# Estimates from a network trained on simulations (not first-principles results)

Crystal	Functional	Remark	Density [g/cm³]
amorphous (GeO2)0.76(SnO2)0.12(ZnO)0.12	ML-r²SCAN+rVV10	a learned potential made the glass	4.31
glassy SnO2-In2O3-TiO2-Ga2O3 (12.7 mol% TiO2, 9.2 mol% In2O3 and 6.4 mol% Ga2O3, balance SnO2)	ML-r²SCAN+rVV10	a learned potential made the glass	6.28
amorphous Si0.6Ta0.4O1.193N0.671	ML-r²SCAN+rVV10	a learned potential made the glass	5.30
amorphous Ge50Ga22Se28	ML-r²SCAN+rVV10	a learned potential made the glass	5.07
amorphous Si84Co16 oxide	ML-r²SCAN+rVV10	a learned potential made the glass	2.49
amorphous Hf68Zr14Sr10Y8 oxide	ML-r²SCAN+rVV10	a learned potential made the glass	8.04
amorphous Zn54In46 oxide	ML-r²SCAN+rVV10	a learned potential made the glass	6.29
amorphous Zr34Mo33Cu23N10	ML-r²SCAN	a learned potential made the glass	8.00
amorphous (HfO2)0.587(TiO2)0.283(Sc2O3)0.087(SiO2)0.043	ML-r²SCAN+rVV10	a learned potential made the glass	7.03
amorphous Zn69Si31 oxide	ML-r²SCAN+rVV10	a learned potential made the glass	4.33
amorphous Si7Te47Se46	ML-r²SCAN+rVV10	a learned potential made the glass	4.88
amorphous Hf0.89La0.11O1.391N0.37	ML-r²SCAN+rVV10	a learned potential made the glass	9.32
amorphous Si66Mg34 oxynitride with 59% N	ML-r²SCAN+rVV10	a learned potential made the glass	2.89
amorphous (ZnO)0.533(SnO2)0.356(In2O3)0.111	ML-r²SCAN+rVV10	a learned potential made the glass	6.32
amorphous Hf31Se69	ML-r²SCAN+rVV10	a learned potential made the glass	7.64
amorphous (SiO2)0.936(Nb2O5)0.064	ML-r²SCAN+rVV10	a learned potential made the glass	2.46
amorphous Zr64Au18La14Cu4	ML-r²SCAN	a learned potential made the glass	8.19
amorphous Co66Fe13Si7B14	ML-r²SCAN	a learned potential made the glass	8.03
amorphous Zn52Ni32Si16	ML-r²SCAN	a learned potential made the glass	7.27
amorphous Zr60Sc28Ta7Hf5 oxide	ML-r²SCAN+rVV10	a learned potential made the glass	5.57
amorphous Ti50Zr42Ta8 oxide	ML-r²SCAN+rVV10	a learned potential made the glass	5.04
amorphous Al62Ba38 oxide	ML-r²SCAN+rVV10	a learned potential made the glass	4.11
amorphous (SiO2)0.81(K2O)0.113(P2O5)0.06(B2O3)0.018	ML-r²SCAN+rVV10	a learned potential made the glass	2.23
amorphous (Nb2O5)0.87(La2O3)0.13	ML-r²SCAN+rVV10	a learned potential made the glass	4.56